Surrogate-model predictions

Task: estimate the ML-HSE06 result for a complex of Mn in place of one B atom and a F_i interstitial in BN (F-43m) (remark: shallow levels aren't counted).
Answer: 0/-1 thermodynamic level (from VBM) 2.6 eV

Task: estimate the estimated HSE06 result for Ga on Al's site next to In on Al's site in theta-Al2O3.
Answer: binding energy (positive if they attract) (between neutral defects) 0.01 eV

Task: estimate the estimated HSE06 result for interstitial H next to interstitial K in alpha-quartz SiO2 (P3221).
Answer: pair binding energy (H_i(-1) + K_i(+1) → H_i–K_i(0)) 1.84 eV

Q: What does surrogate r2SCAN give for the La_N–V_N complex in TiN (rock-salt)?
A: The migration energy is 3.68 eV.

Q: What does ML-HSE06 give for Ni substituting for Ga with Cu at an interstitial site as its nearest neighbour in beta-Ga2O3 (C2/m)?
A: The stabilization energy of the pair in Ni_Ga(-1) + Cu_i(+1) → Ni_Ga–Cu_i(0) is 0.82 eV.

Task: estimate the estimated HSE06 result for a vacancy of Zn next to interstitial Na in sphalerite ZnTe.
Answer: binding energy (positive if they attract) (v_Zn(-1) + Na_i(+1) → v_Zn–Na_i(0)) 0.64 eV

Q: What does ML-r2SCAN give for the +2 state of the interstitial Ba atom in polar orthorhombic HfO2?
A: The activation energy for migration is 2.13 eV.

Task: estimate the estimated r2SCAN result for the +2 state of mobile interstitial Cr in GeO2 (rutile).
Answer: migration barrier 1.41 eV

Q: What does ML-predicted HSE06 give for Cl on N's site next to Y on Ga's site in wurtzite GaN (P63mc)?
A: The complex binding energy, Cl_N(+2) + Y_Ga(0) → Cl_N–Y_Ga(+2) is 0.13 eV.

Q: What does ML-estimated HSE06 give for the nearest-neighbour configuration of Zn occupying one In site and an empty In lattice site in bixbyite In2O3 (Ia-3)?
A: The energy released by the reaction Zn_In(-1) + v_In(+1) → Zn_In–v_In(0) is 1.27 eV.

Q: What does ML-predicted HSE06 give for a complex of one C atom in place of a host Hf atom and Sb occupying one Zr site at nearest-neighbour separation in HfZrO4 (Pc) (an ordered alloy)?
A: The binding energy of the +4 complex is 0.2 eV.

Q: What does surrogate HSE06 give for the nearest-neighbour pair of an extra Cl atom between lattice sites and an extra C atom between lattice sites in Si-I (remark: shallow levels aren't counted)?
A: The (0/-1) level measured from the valence band maximum is 0.99 eV.

Task: estimate the ML-estimated HSE06 result for the In_Si substitutional defect as a nearest neighbour of a single Cd atom replacing Zr in zircon, ZrSiO4.
Answer: binding energy (positive if they attract) (Cd_Zr(0) + In_Si(0) → Cd_Zr–In_Si(0)) 0.61 eV

Q: What does estimated HSE06 give for N on O's site next to interstitial Cu in litharge-type SnO?
A: The neutral-state association energy is 1.16 eV.

Task: estimate the estimated HSE06 result for a nearest-neighbor pair of a Cu_i interstitial and F substituting for P in zinc-blende InP.
Answer: binding energy associated with F_P(0) + Cu_i(+1) + e⁻ → F_P–Cu_i(0) 0.62 eV

Q: What does ML-estimated HSE06 give for a nearest-neighbor pair of Sr substituting for Ge and Ga substituting for Ge in germanium?
A: The binding energy (positive if they attract) (between neutral defects) is 0.86 eV.

Task: estimate the ML-predicted HSE06 result for a complex of substitutional Zn on the C site and O at a site normally held by C at nearest-neighbour separation in cubic diamond (C) (remark: shallow levels aren't counted).
Answer: transition level above valence band (-1/-2) 4.1 eV

Task: estimate the ML-estimated hybrid DFT (HSE06) result for Mo on W's site next to interstitial vanadium (V, which isn't a vacancy) in 2H-WS2 (P63/mmc).
Answer: pair binding energy (neutral defects, isolated defects minus complex) 0.09 eV

Task: estimate the ML-predicted HSE06 result for one Zr atom in place of a host La atom directly beside Ta on the Al sublattice in rhombohedral LaAlO3 (remark: shallow levels aren't counted).
Answer: transition level above valence band (+2/+1) 4.4 eV

Task: estimate the estimated r2SCAN result for the -2 state of substitutional Cr on the Si sublattice diffusing with a Si vacancy in SiC (F-43m) (3C).
Answer: migration barrier 3.95 eV

Task: estimate the estimated HSE06 result for I_int [-1] in InGaAs2 (P-4m2) (ordered zinc-blende).
Answer: energy barrier for diffusion (excluding formation) 0.83 eV

Task: estimate the surrogate HSE06 result for Fe occupying one Al site next to the N interstitial in zinc-blende AlAs (F-43m) (remark: shallow levels aren't counted).
Answer: ε(+1/0) referenced to the valence band edge 0.21 eV

Q: What does ML-predicted HSE06 give for a complex of Be substituting for Al and the P-on-N substitution at nearest-neighbour separation in wurtzite AlN (P63mc)?
A: The fixed-charge binding energy for Be_Al(0) + P_N(+3) → Be_Al–P_N(+3) is 2.87 eV.

Q: What does ML-predicted HSE06 give for interstitial F next to interstitial Na in hexagonal La2O3?
A: The binding energy (attraction positive) for F_i(0) + Na_i(+1) → F_i–Na_i(+1) is 0.28 eV.